Estimates, from a fitted model

Columns: ML-estimated modulus of rigidity [GPa]; ML-estimated highest Raman-active frequency [cm⁻¹]
Na₂GeTeS = 12.9, 327
Fm3̄m CsSm₃F₁₀ = 31.7, 478
Nb₀.₉₆Ta₀.₀₄C₀.₉₆₄ = 203, 585
BeSe₀.₁S₀.₉ = 64, 635
Fe₀.₉Pd₀.₁ = 69, 315
Be₃Bi₂ = 28.2, 510
Ti₃Si₀.₃₆Ge₀.₆₄C₂ = 133, 682
In₂Ge = 13.0, 146
Ti₃Si₀.₉₄Ge₀.₀₆C₂ = 142, 676
Tm0.95Er0.05As = 57, 195
Ti2.94Zr0.06Al1.1C1.8 = 122, 658
Cs2WO4 = 8.9, 910
Pd3.04Co0.0088Pt0.8712Ta0.08 = 60, 221
In0.58Ga1.42Se3 = 19.5, 288
Mg0.9Mn0.1O2H2 = 35.3, 3958
Cu3Sn0.98C0.02 = 44.6, 240